Compound, Space group, Case, Method, Remark, Result
YWN3, P21/m, V on W's site, ML-r²SCAN with HSE06 band edges, further charges may be stable, ε(+/0) − Ev 0.45 eV
yttrium scandium oxide YSc3O6, "Ia-3, no. 206", N_O, ML-HSE, further charges may be stable, ε(+/0) − Ev 1.83 eV
hafnium chromium gallium antimonide Hf15CrGa3Sb5, "I4/mcm, no. 140", -, ML-r²SCAN, -, resistivity ρ at 300 K 106 μΩ cm
Ba3GeP4, P-42m, at 300 K, ML-r²SCAN+rVV10, -, lattice thermal conductivity κl in the absence of isotopic disorder 1.56 W/(m K)
"P63/mmc Ti(10-10) on Pnma Sb2S3(101), fit 2", -, -, ML-r²SCAN+rVV10, this method failed a lab check, separation work 3.82 J/m²
Cr6PtGa intermetallic, "Pm-3, no. 200", (111) facet, ML-r²SCAN, -, r²SCAN ΔE_ads(H) -0.84 eV
melt-quenched amorphous AlSiLaOx (Al:Si:La = 53:36:11), -, -, ML-r²SCAN, a learned potential made the glass, estimated Eg including tail states 4.26 eV
amorphous Hf34Si30Ti29La7 oxide, -, -, ML-r²SCAN+rVV10, a learned potential made the glass, formation energy relative to the pure elements -3.38 eV/atom
Cr2TeSBr2, "Pmmn, no. 59", (021) facet, ML-r²SCAN+rVV10, -, ionization energy 5.70 eV
SrPd7Se16O40, "P-1, no. 2", -, ML-HSE06+D3, -, E_f -0.75 eV/atom
strontium copper indium sulfide Sr2Cu2InS5, "C2/m, no. 12", -, ML-r²SCAN, -, bulk modulus B 62 GPa
YHf3, P63/mmc, (10-10) surface, ML-r²SCAN, -, surface energy γ 1.57 J/m²